Surrogate-model predictions

[surrogate r2SCAN+rVV10] P63/mmc Ti(0001) with a Pm-3m TiTc(111) overlayer: ideal work of separation = 5.22 J m⁻²
[surrogate r2SCAN+rVV10] Im-3m Mo(100) with a Pm-3m TbZn(110) overlayer: ideal work of separation = 3.66 J m⁻²